Machine-learning estimates for possibly hypothetical materials (not simulated directly):

ML-HSE run on monoclinic TaTi6FeO16 in C2/m, no. 12 finished: predicted band gap = 3.25 eV
ML-HSE run on monoclinic ordered La2Br2.5I0.5 in C2/m, no. 12 finished: predicted band gap = 0.00 eV
ML-HSE run on triclinic C30H36Br2N2O4 in P-1, no. 2 finished: predicted band gap = 4.23 eV
ML-HSE run on monoclinic Na2ZnPO5H in P2_1/c, no. 14 finished: predicted band gap = 5.70 eV
ML-HSE run on trigonal LaLi3Sb2O6 in P-3m1, no. 164 finished: predicted band gap = 3.90 eV
ML-HSE run on tetragonal NiCu2PSe4 in I-4, no. 82 finished: predicted band gap = 0.58 eV
ML-HSE run on orthorhombic Th2CaSrO6 in Pmn2_1, no. 31 finished: predicted band gap = 5.53 eV
ML-HSE run on monoclinic C5H11PrO8 in P2_1/m, no. 11 (remark: 4f levels left out) finished: predicted band gap = 6.86 eV
ML-HSE run on Pa2Cr4Si2Ge2O25 in P-1 finished: predicted band gap = 3.57 eV
ML-HSE06+D3 run on CoTa2Se2S12 in P312 finished: predicted band gap = 0.11 eV
ML-HSE run on monoclinic VKSe2 in Cm, no. 8 finished: predicted band gap = 1.36 eV
ML-HSE run on orthorhombic NdSb3Se9 in C222_1, no. 20 (remark: 4f levels left out) finished: predicted band gap = 1.36 eV